ZnMn2N3 in Immm, (101) surface plane; ML-RPBE; energy of adsorption of CH3 (GGA-RPBE): 0.51 eV
NaNi33Cu2Zn22AlSi5 in Amm2, (100) surface; an ML model of the study of adsorption in HSE06+D4 (starting from r2SCAN's structures); ΔE_ads(OH) at the HSE06-D4 level: -0.72 eV
Na3VO4 in Pmn21, (110) surface plane; ML-RPBE; energy of adsorption of OH (GGA-RPBE): 1.69 eV
Mn7FePt14 in R3c, (02-21) surface plane; an ML model of the study of adsorption in HSE06 (starting from r2SCAN's structures); H adsorption energy (HSE06): -0.68 eV
Zr2O in P312, (11-22) surface plane; an ML model of the study of adsorption in HSE06 (starting from r2SCAN's structures); H adsorption energy (HSE06): -1.35 eV
Ni4In2PtTeO12 in P1, (01-2) surface plane; ML-BEEF-vdW, on RPBE's structures; E_ads(O) from BEEF-vdW: 1.92 eV
NaGeNbO5 in Pnma, (102) surface plane; ML-RPBE; DFT (RPBE) adsorption energy for H*: -0.22 eV
AlNiGe in Pnma, (001) surface plane; an ML model of the study of adsorption in HSE06+D4 (starting from r2SCAN's structures); H adsorption energy (HSE06+D4): -0.36 eV